Output of a DFT surrogate for possibly hypothetical materials (not first-principles results)

## CeAgCl$_3$ [C2/c]
ML-r²SCAN+U+rVV10 and HSE06 results
high-frequency dielectric constant ε$_∞$: 3.58

## NpPO$_4$Cl [C2/m]
ML-r²SCAN+U results
estimated VBM–CBM gap: 1.88 eV

## a-In$_{13.9}$Sn$_{13.5}$Zr$_{8.2}$O$_{64.3}$
ML-r²SCAN results
remark: a learned potential made the glass
low-frequency dielectric constant: 16.9

## K$_3$NSeO$_3$ [R3c], O$_{i}$ defect
ML-r²SCAN with HSE06 band edges results
remark: further charges may be stable
(0/-) acceptor level above the valence band: 2.79 eV

## Bi$_4$Ba$_3$ [P2$_1$3]
ML-HSE results
estimated VBM–CBM gap: 0.59 eV

## ordered NaTa$_{0.125}$Nb$_{0.875}$O$_3$ [P-1], Na$_{i}$ migration, ion charge: 1, path: the easiest
ML-HSE06 on a learned potential's paths results
activation barrier for hopping: 0.56 eV

## Sr2Ag2TeSBr2 [P4mm]
ML-HSE results
estimated VBM–CBM gap: 1.98 eV

## a-SiO$_2$/(C,Dy)O$_x$/a-HfO$_2$ (C:Dy = 50:50 in the interlayer)
ML-r²SCAN results
remark: a learned potential made the glass; this method failed a lab check; the HfO2 is largely crystalline
threshold voltage shift: -0.403 V

## Pt$_3$Sn(111)/1L MoSi$_2$N$_4$
ML-r²SCAN+rVV10 with HSE06 band edges results
remark: this method failed a lab check
n-type Schottky barrier height: 0.95 eV

## Mg$_2$Cu/CdSe(0001) Schottky junction
ML-r²SCAN results
interfacial energy per unit area (γ$_{int}$): -0.74 J m-2

## VBH26C34O8 [P3], interstitial O, in the growth that favours it most
ML-r²SCAN with HSE06 band edges results
remark: further charges may be stable
energy of defect formation with the Fermi level at the gap centre: 2.10 eV

## GaAs/GaSb$_{0.5}$As$_{0.5}$ heterojunction, (001) orientation, at the in-plane lattice constant of GaAs
ML-HSE06 + SOC results
remark: this method failed a lab check
barrier height for electrons going from the first layer to the second layer: 0.19 eV